Surrogate-model predictions

ML-r2SCAN+rVV10 predicts that cubic Mo3Si(100) deposited on monoclinic Cu6Sn5(001) has an ideal work of separation of 3.19 J/m^2.

ML-r2SCAN+rVV10 gives orthorhombic CrB(111) deposited on hexagonal TaB2(0001) an ideal work of separation of 5.28 J/m^2.

ML-r2SCAN+rVV10 predicts that Pm-3m YbIn(110) on Fm-3m PbS(110) (remark: this method failed a lab check: work of separation) has an ideal work of separation of 1.5 J/m^2.

ML-r2SCAN+rVV10 gives tetragonal Sn(110) deposited on trigonal Ta2C(01-11) an ideal work of separation of 2.28 J/m^2.

ML-r2SCAN+rVV10 gives Pm-3m ScRh3(100) on Fm-3m RbBr(100) (remark: this method failed a lab check: work of separation) an ideal work of separation of 0.54 J/m^2.

ML-r2SCAN+rVV10 predicts that face-centered cubic Pb(100) deposited on cubic MgTe2(100) (remark: this method failed a lab check: work of separation) has an ideal work of separation of 0.44 J/m^2.

ML-r2SCAN+rVV10 gives orthorhombic Ru2Si(010) deposited on tetragonal TiAl(001) an ideal work of separation of 5.23 J/m^2.

ML-r2SCAN+rVV10 gives Sn-terminated orthorhombic perovskite-structured CaSnO3(010) covered by Co(0001) (remark: this method failed a lab check: a work of adhesion's change between two substrates) an ideal work of separation of 1.99 J/m^2.